{"formula": "Dy3Zr6In9Ni12Pt4", "sg": "F-43m", "xc": "ML-r2SCAN", "bulk modulus [GPa]": 136}
{"formula": "Au1 Ca6 Ga10 Ir1 Pd26", "sg": "P312", "xc": "ML-r2SCAN", "bulk modulus [GPa]": 121}
{"formula": "NiMg3Pt3", "sg": "Pnma", "xc": "ML-r2SCAN", "bulk modulus [GPa]": 132}
{"formula": "Y2Zn9Ga5Rh2", "sg": "R3", "xc": "ML-r2SCAN", "bulk modulus [GPa]": 104}
{"formula": "NbN2H2", "sg": "R3m", "xc": "ML-r²SCAN+rVV10", "bulk modulus [GPa]": 88}
{"formula": "Cs1 Fe1 Se2", "sg": "Immm", "xc": "ML-r2SCAN", "bulk modulus [GPa]": 16.4}
{"formula": "C1 N1 Ti1 Zr1", "sg": "R3m", "xc": "ML-PBEsol", "bulk modulus [GPa]": 264}
{"formula": "Cu1 Pd4 Pt1 Y2", "sg": "Amm2", "xc": "ML-r2SCAN", "bulk modulus [GPa]": 134}